Surrogate-model predictions

α-Al2O3, N–H defect pair (N_i–H_i) by ML-predicted HSE06 hybrid DFT (remark: shallow levels aren't counted) → (+2/+1) double donor level above the valence band 2.27 eV
diamond-cubic C (space group Fd-3m), interstitial As (As_i) diffusion, neutral charge state by estimated HSE06 hybrid DFT → migration barrier 4.43 eV
c-Si, Na–P defect pair (Na_i–P_Si) by ML-HSE06 hybrid DFT (remark: shallow levels aren't counted) → (+2/0) transition level below the conduction band 0.3 eV
monoclinic HfO2 (space group P2_1/c), interstitial Y (Y_i) diffusion, 3+ charge state by ML-estimated r2SCAN meta-GGA → migration barrier 2.45 eV
wurtzite ZnO (space group P6_3mc), Si–P defect pair (Si_O–P_O) by ML-HSE06 hybrid DFT → E_bind (P_O⁻¹ + Si_O⁰ ⇌ (P_O–Si_O)⁻¹, positive if bound) 0.7 eV
zinc-blende GaSb (space group F-43m), Mn–vacancy defect pair (Mn_i–Va_Ga) by estimated HSE06 hybrid DFT (remark: shallow levels aren't counted) → (−1/−2) double acceptor level above the valence band 0.68 eV
anatase TiO2 (space group I4_1/amd), Nb–Mg defect pair (Nb_Ti–Mg_Ti) by estimated HSE06 hybrid DFT → E_bind (Mg_Ti⁺¹ + Nb_Ti⁺¹ ⇌ (Mg_Ti–Nb_Ti)⁺², positive if bound) 0.05 eV
monoclinic ZrO2 (space group P21/c), Se on O's site next to Y on Zr's site by estimated HSE06 hybrid DFT → E_bind (Se_O⁺⁴ + Y_Zr⁻¹ ⇌ (Se_O–Y_Zr)⁺³, positive if bound) 1.11 eV